Values estimated by a neural network for real and hypothetical materials

ML-r2SCAN run on La3NiPd13Au27 in R3 finished: solar absorptance αs (opaque) = 38.1 %
ML-r2SCAN run on La3Pd2PtSn3 in P-62m finished: solar absorptance αs (opaque) = 47.1 %
ML-r2SCAN run on MnZr3S6 in Cmc21 finished: solar absorptance αs (opaque) = 68.1 %
ML-r2SCAN run on Ba3Sr2Ti28Ru35Au9 in P4/mmm finished: solar absorptance αs (opaque) = 43.8 %
ML-r2SCAN run on Zr6Co2Zn in Immm finished: solar absorptance αs (opaque) = 38.9 %
ML-r2SCAN run on MgZrSnPt in Amm2 finished: solar absorptance αs (opaque) = 45.2 %
ML-r2SCAN run on Y2Mg3Pd4 in P-3m1 finished: solar absorptance αs (opaque) = 32.7 %
ML-r2SCAN run on C3Zn7Ni2 in R-3m finished: solar absorptance αs (opaque) = 46.0 %
ML-r2SCAN run on ScCoPt2 in P4/mmm finished: solar absorptance αs (opaque) = 43.3 %
ML-r2SCAN run on Sc2Mg4C in R-3m finished: solar absorptance αs (opaque) = 30.7 %
ML-r2SCAN run on Y2Si2Pd in P4/mbm finished: solar absorptance αs (opaque) = 51.4 %
ML-r2SCAN run on SrZnAl3 in I4mm finished: solar absorptance αs (opaque) = 40.2 %